Provenance: each value below was estimated by a machine-learned model emulating the named method, and none was calculated or measured. Some random noise has been added.

The surrogate r²SCAN functional places the dopant segregation energy for one copper atom in an interstitial position at the interface of Ge(001) with an overlayer of La$_3$Se$_4$ (relaxed from COD 1537932) (remark: an idealized interface) at about -1.0 eV.
The short answer is that the surrogate r²SCAN minimum segregation energy (interface minus semiconductor interior, at the most favourable site) for the amorphous TiO$_2$/Si(001) heterointerface hosting the tungsten interstitial (remark: an idealized interface; a learned potential made the glass) is 0.0 eV.
Going by surrogate r²SCAN, the dopant segregation energy for interstitial nitrogen placed at the RuO$_2$-on-Si(110) interface (remark: an idealized interface) should be -2.37 eV.
The short answer is that the surrogate r²SCAN relaxed separation work for Re(0001) bonded to zircon-structured YVO$_4$(100) with 1/3 ML of silicon in between (remark: not checked against measurements) is about 0.59 J m⁻².
For the S-Al pair (S(i)–Al(Si)) in tetragonal hafnium orthosilicate (I4_1/amd), the pair binding energy (isolated defects minus complex) for neutral pair from neutral constituents at the surrogate HSE06 level of theory is about 1.8 eV.
The energy of segregation (dopant at the optimal interface site minus dopant in the semiconductor) that surrogate r²SCAN assigns to interstitial tantalum where TiRh$_3$ meets SiGe(110) (remark: an idealized interface) is -1.8 eV.
We report the surrogate r²SCAN segregation energy (energy change on moving the dopant from inside the semiconductor to its most stable interface site) for an interface between Ni$_3$Si and Ge(001) containing an extra zinc atom between lattice sites (remark: an idealized interface) as about -2.6 eV.
